{"formula": "CaGaSiH", "sg": "No. 156", "xc": "ML-r²SCAN", "max. longitudinal piezo voltage constant g [mV m/N]": 57}